Properties predicted by machine learning for possibly hypothetical materials

Ta3Cu on top of a-HfO2, with 7 interfacial O atoms per nm² by ML-r2SCAN (remark: a learned potential made the glass; this method failed a lab check) -> Φm,eff 4.07 eV
crystalline Zr3AlN4 on top of a-ZrO2, with 2 interfacial O atoms per nm² by ML-r2SCAN (remark: a learned potential made the glass; this method failed a lab check) -> Φm,eff 3.51 eV
Pt3Cd on amorphous HfO2 by ML-r2SCAN (remark: a learned potential made the glass; this method failed a lab check) -> Φm,eff 4.63 eV
crystalline WZrC2 on top of a-Al2O3 by ML-r2SCAN (remark: a learned potential made the glass; this method failed a lab check) -> Φm,eff 3.86 eV
IrLa on top of a-SiO2 by ML-r2SCAN (remark: a learned potential made the glass; this method failed a lab check) -> Φm,eff 3.07 eV
LaOs on top of a-ZrO2 by ML-r2SCAN (remark: a learned potential made the glass; this method failed a lab check) -> Φm,eff 3.54 eV
SiV on amorphous SiO2 by ML-r2SCAN (remark: a learned potential made the glass; this method failed a lab check) -> Φm,eff 4.33 eV
AlY on top of a-SiO2 by ML-r2SCAN (remark: a learned potential made the glass; this method failed a lab check) -> Φm,eff 3.28 eV